These calculated values have been blurred a little, so none is exact.

If approximate r2SCAN is used for diffusion of Ir-site Si via Ir vacancies in fcc Ir, the resulting E_form(vacancy) is about 1.49 eV.
The value we adopt for the approximate r2SCAN E_form(vacancy) of diffusion of Ti-site Ru via Ti vacancies in hcp Ti is 2.07 eV.
Within the approximate r2SCAN approximation, the E_form(vacancy) for Ge migration by the vacancy mechanism in Ti (P63/mmc, hcp, on Ti's site, paired with a vacancy of Ti) takes the value about 2.5 eV.
Next is diffusion of Ti-site Zn via Ti vacancies in hcp Ti, where approximate r2SCAN puts the E_form(vacancy) at 1.93 eV.
In the case of diffusion of Rh-site Ta via Rh vacancies in fcc Rh, the E_form(vacancy) from approximate r2SCAN is about 1.82 eV.
For diffusion of Ag-site Ti via Ag vacancies in fcc Ag, the approximate r2SCAN E_form(vacancy) is about 0.8 eV.
In the case of diffusion of Ag-site W via Ag vacancies in fcc Ag (remark: The lowest form has the vacancy as far from the guest as the definition allows, so they may repel, and be kept together only by the definition), the E_form(vacancy) from approximate r2SCAN is about 1.0 eV.
In this work, the E_form(vacancy) for diffusion of Ni-site Nb via Ni vacancies in fcc Ni at the approximate r2SCAN level is about 1.14 eV.
Applied to diffusion of Ir-site Ge via Ir vacancies in fcc Ir, approximate r2SCAN gives the E_form(vacancy) as 0.90 eV.
Approximate r2SCAN | diffusion of Mo-site Ni via Mo vacancies in bcc Mo | E_form(vacancy) | about 3.08 eV
With the approximate r2SCAN functional, the E_form(vacancy) for Mn migration by the vacancy mechanism in Nb (Im-3m, bcc, on Nb's site, paired with a vacancy of Nb) works out to 2.8 eV.
System: Zn migration by the vacancy mechanism in W (Im-3m, bcc, on W's site, paired with a vacancy of W); functional: approximate r2SCAN; E_form(vacancy): 3.74 eV.
According to approximate r2SCAN, the E_form(vacancy) for diffusion of Pt-site Zr via Pt vacancies in fcc Pt equals about 0.82 eV.
The predicted E_form(vacancy) for diffusion of Mo-site Ta via Mo vacancies in bcc Mo, using approximate r2SCAN, is 2.87 eV.
Going by approximate r2SCAN, the E_form(vacancy) for Ti migration by the vacancy mechanism in Au (Fm-3m, fcc, on Au's site, paired with a vacancy of Au) should be about 0.56 eV.
For the E_form(vacancy) of diffusion of Ir-site Ti via Ir vacancies in fcc Ir, approximate r2SCAN yields 1.37 eV.
For diffusion of Ni-site Ru via Ni vacancies in fcc Ni, approximate r2SCAN gives the E_form(vacancy) as 1.4 eV.
